Surrogate-model predictions (not simulated directly)

Compound & Symmetry & System & Functional & Remark & Result \\
\hline
HgGa4P4Se & R3m, no. 160 & silicon replacing gallium & ML-DD-RSH-CAM & further charges may be stable & (0/+) level's depth below the conduction band minimum 0.01 eV \\
C32H32BiAs2O10 & P-1 & - & ML-r2SCAN+rVV10 shifted to the HSE06 gap & - & Abbe number 20.6 \\
NdAlO3 & C2/c, no. 15 & - & ML-r2SCAN shifted to the HSE06 gap & - & zero-frequency electronic birefringence Δn(0) 0.036 \\
RbK2CrH6 & Pnnm, no. 58 & - & ML-DFT-r2SCAN & - & ΔE to next VB (same spin) 0.000 eV \\